A fitted model's guesses (not calculations)

## ZrO<sub>2</sub>–Pt<sub>3</sub>Al interface
ML-r2SCAN meta-GGA results
remark: a learned potential made the glass
work of adhesion W<sub>ad</sub> for rigid separation: 1.85 J m⁻²